Predictions of a model fitted to DFT for real and hypothetical materials.

V2NiZn16 (No. 160) by ML-r²SCAN => transverse elastic wave velocity v_t 2.75 km/s
KNbTb2O6 (No. 31) by ML-r²SCAN => transverse elastic wave velocity v_t 3.08 km/s
NbWMo2 (No. 71) by ML-r²SCAN => transverse elastic wave velocity v_t 3.12 km/s
Sr7B4S13 (No. 15) by ML-r2SCAN+rVV10 => transverse elastic wave velocity v_t 2.72 km/s
La5SbTe4 (No. 139) by ML-r2SCAN+rVV10 => transverse elastic wave velocity v_t 2.06 km/s
SrMg4Sn2Se9 (No. 5) by ML-r²SCAN => transverse elastic wave velocity v_t 1.88 km/s
Mn2AlGaPd2 (No. 12) by ML-r²SCAN => transverse elastic wave velocity v_t 2.38 km/s
Sc3Se2S (No. 164) by ML-r²SCAN => transverse elastic wave velocity v_t 3.15 km/s
La3Ga4As4Ir8O (No. 129) by ML-r²SCAN => transverse elastic wave velocity v_t 2.35 km/s
B18H22Br4Hg2S2 (P-1) by ML-r2SCAN+rVV10 => transverse elastic wave velocity v_t 1.33 km/s
Rb3BaBe2Bi3 (No. 123) by ML-r2SCAN+rVV10 => transverse elastic wave velocity v_t 1.45 km/s
Ba2V4Ga3N (No. 167) by ML-r²SCAN => transverse elastic wave velocity v_t 2.56 km/s
TlAsO3 (No. 15) by ML-r²SCAN => transverse elastic wave velocity v_t 1.39 km/s
La3Zn2Ga9 (No. 5) by ML-r²SCAN => transverse elastic wave velocity v_t 2.55 km/s
Ba2Pt3AuSi4 (No. 115) by ML-r²SCAN => transverse elastic wave velocity v_t 2.08 km/s
Ca5NbZnO8 (No. 39) by ML-r²SCAN => transverse elastic wave velocity v_t 3.85 km/s
Pr2Rh2O7 (Fd-3m) by ML-r²SCAN => transverse elastic wave velocity v_t 3.35 km/s
K3Nd(PS4)2 (P21/m) by ML-r²SCAN => transverse elastic wave velocity v_t 1.95 km/s
Sc3ZnGa3Ge2 (No. 189) by ML-r²SCAN => transverse elastic wave velocity v_t 2.78 km/s
Fe2Ir5Ge (No. 55) by ML-r²SCAN => transverse elastic wave velocity v_t 2.63 km/s
YRuIrSi2 (No. 119) by ML-r²SCAN => transverse elastic wave velocity v_t 3.48 km/s
MnY2Zn2 (Ia-3d) by ML-r²SCAN => transverse elastic wave velocity v_t 2.50 km/s
Sr3InB9O18 (No. 139) by ML-r²SCAN => transverse elastic wave velocity v_t 3.26 km/s
C14H12CuN4O4 (C2/c) by ML-r2SCAN+rVV10 => transverse elastic wave velocity v_t 2.15 km/s